Properties predicted by machine learning:

Crystal; Symmetry; Case; Functional; Frequency at which the normalised accumulated lattice thermal conductivity reaches 90% [1/cm]
SbFeF6; R-3; at a temperature of 300 K; ML-r2SCAN+U; 260
Ba4Mn3GeO12; R-3m; at a temperature of 300 K; ML-r2SCAN+U; 239
KNb3O8; Cmcm; at a temperature of 300 K; ML-r2SCAN meta-GGA; 362
Zn2FeAsO6; R3; at a temperature of 300 K; ML-r2SCAN+U; 188
La3Al3Ga3As3O20; C2/c; at 300 K; ML-r2SCAN meta-GGA; 192
Eu2BeH6; Fm-3m; at a temperature of 300 K; ML-r2SCAN meta-GGA; 102
Ca2TeHfO6; P21/c; at a temperature of 300 K; ML-r2SCAN meta-GGA; 207
Sr2VS4; Pnn2; at a temperature of 300 K; ML-r2SCAN+rVV10; 115